Approximate values: calculated results with some random noise added.

Entry for tantalum incorporated on the hafnium sublattice paired with strontium incorporated on the hafnium sublattice in polar orthorhombic hafnium oxide (Pca2$_{1}$) (remark: some electrons of Sr_Hf–Ta_Hf(-4) may be the host's own): approximate HSE06 binding energy (Sr$_\text{Hf}^{-2}$ + Ta$_\text{Hf}^{-2}$ → (Sr$_\text{Hf}$-Ta$_\text{Hf}$)$^{-4}$, positive = bound) = about 0.02 eV.
Note that the approximate r2SCAN binding energy (v$_\text{O}^{0}$ + v$_\text{Si}^{-1}$ → (v$_\text{O}$-v$_\text{Si}$)$^{-1}$, positive = bound) for a silicon–oxygen divacancy in sinoite (disilicon dinitride oxide) (remark: v_Si can rearrange into a lower defect) is about 3.61 eV.
The binding energy (p-type limit, E$_{F}$ = E$_{v}$, positive = bound) obtained with approximate HSE06 for O on N's site next to O on N's site in β-Si3N4 (P63/m) is about -0.37 eV.
For reference, the approximate PBE0 binding energy (Si$_\text{Hf}^{0}$ + F$_\text{i}^{0}$ → (Si$_\text{Hf}$-F$_\text{i}$)$^{0}$, positive = bound) for a fluorine interstitial defect paired with silicon incorporated on the hafnium sublattice in monoclinic hafnium oxide (remark: the host may rearrange around Si_Hf–F_i(0); Si_Hf–F_i can rearrange into a lower defect; the host may rearrange around F_i(0); F_i can rearrange into a lower defect) is 1.16 eV.
The table lists the approximate PBE0 binding energy (Al$_\text{In}^{0}$ + Zn$_\text{In}^{+1}$ → (Al$_\text{In}$-Zn$_\text{In}$)$^{+1}$, positive = bound) for Al on In's site next to Zn on In's site in bixbyite In2O3 (Ia-3) (remark: the host may rearrange around Al_In–Zn_In(+1); the host may rearrange around Zn_In(+1)) as 0.53 eV.
